Every entry in this file is a machine-learned estimate of what the listed functional would return, not a calculated or measured result. Some random noise has been added.

For a film of Al3Sc(111) on rock salt-type TaN(001) with B at a coverage of 2/3 ML at the interface (remark: not checked against measurements), the ML-predicted r2SCAN relaxed adhesion energy (work per area to split the interface, minimized over which surface keeps the impurity) is 2.0 J/m2.
In the case of Cr(110) bonded to MnP-type NiGe(011) with F at an areal density of 11.2 nm^-2 in between (remark: not checked against measurements), the relaxed work of separation (impurity left on the energetically preferred surface) from ML-predicted r2SCAN is about 0.3 J/m².
We consider the W(110)/rock salt-type CaO(110) stack with Mn impurities at 6.2e14 cm⁻² between the layers (remark: not checked against measurements), for which the ML-predicted r2SCAN work of separation (relaxed separated slabs minus the joined interface, per unit area, with the impurity on its preferred side) is 2.8 J/m².
For reference, the ML-predicted r2SCAN work of separation (relaxed separated slabs minus the joined interface, per unit area, with the impurity on its preferred side) for the Nb(110)/N-ended ε-Fe2N-type Ta2N(-12-11) interface with N at a coverage of 0.62 ML (remark: not checked against measurements) is about 3.02 J/m².
For the interface between Ni(111) and baddeleyite-type ZrO2(111) containing F at 0.25 monolayer coverage (remark: this method failed a lab check: a work of adhesion's change between two substrates), we find the ML-predicted r2SCAN+rVV10 impurity-modified work of separation to be about 1.5 J/m².
For the relaxed separation work (lower of the values for leaving the impurity on the film or on the substrate) of the interface between Fe(110) and B-ended aluminium diboride-type TiB2(0001) containing H at a coverage of 1 ML (remark: this method has passed no lab check, and failed one on pairs that react), ML-predicted r2SCAN+rVV10 yields 3.3 J/m².
The entry for Fe(110) in contact with NaCl(110) (rock salt structure) across an interface containing Mg at a dose of 4.6e14 cm^-2 (remark: not checked against measurements) records the ML-predicted r2SCAN relaxed separation work (lower of the values for leaving the impurity on the film or on the substrate) as 0.5 J/m².
For reference, the ML-predicted r2SCAN relaxed work of adhesion for W(110) deposited over a sheet density of 1.3e15 F atoms per cm² on ZrO2(110) (polar orthorhombic hafnia structure) (remark: not checked against measurements) is 1.14 J/m².
